Machine-learning estimates, not calculations

Crystal	Case	Method	Remark	Ε(0/-2) above the valence band maximum [eV]
monoclinic ZrO2	single O interstitial and the Sr-on-Zr substitution side by side	ML-predicted HSE06	shallow levels aren't counted	1.72